These calculated values have been blurred a little, so none is exact

rhombohedral lithium metatantalate [R3c], Sb_i migration, q=+3 by approximate HSE -> migration barrier in the (0 0 1) plane 4.87 eV
wurtzite ZnO [P63mc], Li on Zn's site next to interstitial H by approximate HSE (remark: a level of Li_Zn(0) may be missing; Li_Zn probably holds its hole too weakly here) -> binding energy of the complex (energy released on pairing) for neutral defects 3.74 eV
alpha-aluminum(III) oxide, F replacing O complexed with Ga replacing Al by approximate HSE -> binding energy of the complex (energy released on pairing) for EF = Ev + Eg/2 -0.07 eV
wurtzite GaN [P63mc], S on N's site next to interstitial N by approximate HSE (remark: the host may rearrange around S_N–N_i(+2)) -> binding energy of the complex (energy released on pairing) for S_N^{+} + N_i^{+} -> (S_N-N_i)^{2+} -1.92 eV
monoclinic zirconium(IV) oxide [P2_1/c], Ge_i migration, q=+4 by approximate r²SCAN -> migration barrier in the (1 0 0) plane 2.56 eV
2H-moly disulfide [P6_3/mmc], N replacing S complexed with N replacing S by approximate HSE (remark: N_S–N_S(-2) has its parts in two layers) -> binding energy of the complex (energy released on pairing) for n-type limit, EF = Ec -0.09 eV
monoclinic hafnium(IV) oxide [P2_1/c], C replacing O complexed with Sr replacing Hf by approximate HSE -> binding energy of the complex (energy released on pairing) for C_O^{+} + Sr_Hf^{2-} -> (C_O-Sr_Hf)^{-} 1.3 eV
zinc-blende AlAs [F-43m], Si on Al's site next to a vacancy of As by approximate HSE (remark: Si_Al–v_As(-2) can rearrange into a lower defect; Si_Al–v_As can rearrange into a lower defect; at or just beyond a band edge in HSE06) -> (-/2-) double acceptor level above the valence band 2.33 eV
ordered crystalline indium gallium zinc oxide [P2/m], W_i migration, q=+4 by approximate r²SCAN (remark: In r2SCAN a form with the displaced host atom further from the guest, or the host further rearranged, lies up to 0.8 eV below the lowest compact form) -> migration barrier along [0 1 0] 1.57 eV
carbon [Fd-3m], Mg on a lattice site complexed with P on a lattice site by approximate HSE -> (0/-) acceptor level below the conduction band 1.95 eV
beta-Ga2O3 [C2/m], Sn on Ga's site next to a vacancy of Ga by approximate HSE (remark: Sn_Ga–v_Ga can rearrange into a lower defect; v_Ga can rearrange into a lower defect) -> binding energy of the complex (energy released on pairing) for Sn_Ga^{+} + V_Ga^{-} -> (Sn_Ga-V_Ga)^{0} 1.2 eV
hexagonal lanthanum sesquioxide, Ge replacing La complexed with Si replacing La by approximate HSE (remark: some electrons of Ge_La–Si_La(-4) may be the host's own; Ge_La–Si_La(-4) may not be converged; the host may rearrange around Ge_La–Si_La(-4)) -> (2-/4-) transition level above the valence band 5.32 eV
gallium(III) antimonide-I, Te replacing Sb complexed with the Ga vacancy by approximate HSE -> binding energy of the complex (energy released on pairing) for neutral defects 1.3 eV
bixbyite yttrium sesquioxide [Ia-3], Pd_i migration, q=+2, unpaired electrons: 2 by approximate r²SCAN (remark: If the spin changes on the way, to 0 unpaired electrons, the barrier in r2SCAN could be as low as 1.27 eV; If the spin changes on the way, to 0 unpaired electrons, the barrier in HSE06 could be as low as 1.28 eV) -> barrier to long-range migration in three dimensions 2.23 eV
zinc-blende boron nitride [F-43m], In_i migration, q=+3 by approximate r²SCAN (remark: In r2SCAN a form with the displaced host atom further from the guest, or the host further rearranged, lies up to 0.3 eV below the lowest compact form) -> barrier to long-range migration in three dimensions 5.03 eV
α-quartz silicon(IV) oxide, F replacing O complexed with Mg replacing Si by approximate HSE (remark: the host may rearrange around F_O–Mg_Si(+1); the host may rearrange around Mg_Si(0)) -> binding energy of the complex (energy released on pairing) for F_O^{+} + Mg_Si^{0} -> (F_O-Mg_Si)^{+} 2.14 eV
zinc-blende gallium monophosphide, Mg replacing Ga complexed with Si replacing Ga by approximate HSE -> binding energy of the complex (energy released on pairing) for neutral defects 2.43 eV
2H-WSe2 [P63/mmc], Nb on W's site next to a vacancy of W by approximate HSE -> binding energy of the complex (energy released on pairing) for neutral defects 0.24 eV
sinoite (disilicon dinitride oxide), antisite N on the O sublattice complexed with the O vacancy by approximate HSE -> binding energy of the complex (energy released on pairing) for neutral defects 0.03 eV
c-diindium trioxide, F replacing O complexed with H in an interstitial position by approximate HSE -> binding energy of the complex (energy released on pairing) for n-type limit, EF = Ec -0.29 eV
cubic scandium sesquioxide, Si replacing Sc complexed with the Sc vacancy by approximate HSE -> (2-/4-) transition level above the valence band 5.79 eV
rhombohedral LaAlO3 [R-3c], Si on Al's site next to a vacancy of La by approximate HSE (remark: at or just beyond a band edge in HSE06) -> (2-/4-) transition level above the valence band 5.22 eV
wurtzite aluminium nitride [P6_3mc], Y–vacancy pair moving on the Al sublattice, q=-3 by approximate HSE -> migration barrier in the (0 0 1) plane 2.55 eV
CuAu-I ordered In0.5Ga0.5As [P-4m2], S replacing As complexed with H in an interstitial position, an ordered alloy by approximate HSE -> binding energy of the complex (energy released on pairing) for S_As^{+} + H_i^{+} + 2 e⁻ -> (S_As-H_i)^{0} 0.61 eV